Machine-learning estimates, not calculations

crystal	space group	case	functional	remark	result
rhombohedral LaAlO3	-	O_Al substitutional defect paired with the C_Al substitutional defect at nearest-neighbour distance	ML-HSE06	-	association energy for C_Al(+2) + O_Al(+2) → C_Al–O_Al(+4) 0.37 eV
sinoite (Si2N2O)	-	nearest-neighbor pair of an Y_Si substitution and tellurium substituting for nitrogen	estimated HSE06	shallow levels aren't counted	transition level below conduction band (+1/0) 4.9 eV
zinc-blende InP	F-43m	nearest-neighbor pair of a Cr atom at an interstitial site and a Li_In substitution	ML-predicted HSE06	-	binding energy (positive if they attract) (Li_In(-1) + Cr_i(+2) → Li_In–Cr_i(+1)) 1.65 eV
SiGe, ordered as zinc blende (the real alloy is random)	-	As_Si-Na_i complex	estimated HSE06	-	neutral complex dissociation energy 0.16 eV
rutile (TiO2)	-	Be replacing a Ti atom paired with interstitial Cu	estimated HSE06	shallow levels aren't counted	thermodynamic charge transition level (+3/+2) from the valence band 0.29 eV
fluorite CaF2	-	C on Ca's site next to interstitial Cl	ML-estimated HSE06	-	binding energy (attraction positive) for C_Ca(+2) + Cl_i(-1) → C_Ca–Cl_i(+1) 3.38 eV
alpha-Al2O3	-	substitutional Nb on the Al sublattice next to an Al vacancy	ML-estimated HSE06	shallow levels aren't counted	charge transition level (0/-1) below the conduction band minimum 6.9 eV
garnet YAG	#230	diffusion of interstitial vanadium, 1+ charge state	ML-estimated DFT-r2SCAN	-	migration barrier 0.98 eV
SiO2	P3221	0 state of mobile interstitial N, α-quartz	estimated r2SCAN	-	migration barrier 1.4 eV
zinc-blende GaAs	-	+2 state of interstitial W atoms	ML-predicted r2SCAN	-	hopping barrier for long-range diffusion 1.17 eV
MgO	Fm-3m	C migration by the interstitial mechanism, rock-salt, charge +2	ML-predicted HSE06	-	migration barrier 2.34 eV
bixbyite In2O3	-	I-on-O substitution adjacent to the N_O substitutional defect	estimated HSE06	-	binding energy (positive if they attract) (Fermi level at the conduction band's bottom) 0.69 eV